a-La0.56Zr0.44O1.72 / ML-r2SCAN with HSE06's shift (remark: a learned potential made the glass; this method failed a lab check) / predicted E_g (Tauc): 5.2 eV
CdAgLiGeS4 (space group Fdd2) / ML-r2SCAN / electron effective mass: 0.27 m_e